Estimates, from a fitted model

Columns: ML-estimated energy gap [eV]; ML-estimated bulk modulus K [GPa]; ML-estimated thermal conductivity λ [W/(m K)]; ML-estimated average atomic volume [Å³ per atom]; ML-estimated highest zone-centre phonon frequency [cm⁻¹]
YGaTe₃ = 0.84 30 1.13 32.1 228
CrCoSe2 = 0.53 68 2.31 17.22 298
La₃PSe₅Br₂ = 2.25 42 0.79 27.9 336
Li21Ta3NiS19 = 2.24 38 1.80 17.64 490
TaIn₀.₉₇Ni₀.₀₃O₄ = 4.67 200 5.5 11.90 839
Pr₄Zn₂Br₇N₃ = 3.10 38 1.08 24.4 550
NdLaV₂O₈ = 3.42 110 4.29 14.29 890
Gd₂HgO₄ = 3.59 110 2.57 15.62 640
Pb₂.₂Fe₀.₈V₂O₈ = 1.94 71 1.48 14.14 891
TlAlS2 = 2.74 33 1.05 24.1 506
Co₃(B₂₅C₄)₂ = 2.24 210 28.9 7.46 1374
Sr2ScAsO6 = 4.04 170 4.67 12.17 816
R-3 Ba₂CdB₅.₁Cr₀.₉O₁₂ = 3.11 75 2.28 11.86 1420
Ba2YInS5 = 2.98 51 1.05 26.6 374
Gd₁.₉₉Tb₀.₀₁O₂S = 4.63 120 6.0 17.15 453
Ba₂Ti₂As₂O₁₁ = 3.30 80 2.47 14.27 945